Estimates, from a fitted model

Table. ML-estimated static relative permittivity.
Sr1.8Ca0.2NbInMo0.02O6.06 is 27.2
ScPPb2O6 is 52
Ca0.11Cu1.89SnO4 is 13.8
O7V2Eu2 is 42.7
In0.29Ga0.71N is 10.6
Sr2Ga2Si3O11 is 9.5
Be0.4Zn0.6O is 8.3
SrY2PdS5 (P4/mbm) is 17.4
SnC is 12.7
YBS3O12 is 5.9
CsHg3Au6F25 is 5.1
Dy3Ge2BrO8 is 11.3
Nd2Te2Se2O5 is 17.7
Mn4Zn3SiN6O27 is 6.5